Output of a DFT surrogate for known or invented materials (not simulated directly):

ML-r2SCAN run on CaMn2As2 (P-3m1), Ca and Mn on each other's sites, charge: 0 finished: E_f (close antisite pair) = 2.37 eV
ML-r2SCAN+rVV10 run on P4/mmm NbIr(110)/Cmcm YGe₃(010) junction (remark: this method failed a lab check) finished: ideal work of separation (W_sep) = 4.43 J/m2
ML-r2SCAN run on (01-1)-oriented Hf₇ScN₁₀ surface (P1) finished: surface energy per unit area = 1.49 J/m2
ML-HSE06 run on CuLi₈N₃ (C2/m) finished: high-frequency dielectric constant ε_∞ = 5.14
ML-r2SCAN run on La₈Mn₂Zr (C2/m) finished: estimated E_gap = 0.00 eV
an ML model of the study of adsorption in HSE06+D4 (starting from r2SCAN's structures) run on (001)-oriented NbTiN surface (P4/nmm) finished: adsorption energy ΔE_H calculated with HSE06+D4 = 0.22 eV
ML-HSE06 + SOC run on MgTe/Zn0.4375Cd0.5625Te on CdTe(001) (remark: this method failed a lab check) finished: valence band offset ΔE_v (positive if lower in Zn₀.₄₃₇₅Cd₀.₅₆₂₅Te) = -0.77 eV
ML-r2SCAN with hybrid band edges run on amorphous Si0.7Y0.3O1.85 on Ge (remark: a learned potential made the glass; this method failed a lab check) finished: conduction band offset ΔE_c (positive if lower in Ge) = 3.78 eV
ML-r2SCAN+rVV10 run on Fm-3m La(100) on Pbam PbZrO3(001) (remark: this method failed a lab check) finished: ideal work of separation (W_sep) = 2.43 J/m2
ML-r2SCAN+rVV10 run on Fd-3m ZrMo2(100) on F-43m InP(100), fit 2 (remark: this method failed a lab check) finished: ideal work of separation (W_sep) = 3.98 J/m2
ML-HSE06 on a learned potential's paths run on In₂SeS₂ (Immm), indium diffusion via vacancies, ion charge: 3, path: the easiest finished: diffusion energy barrier = 0.79 eV
ML-r2SCAN run on Zr6Al2P (P-62m) finished: G = 67 GPa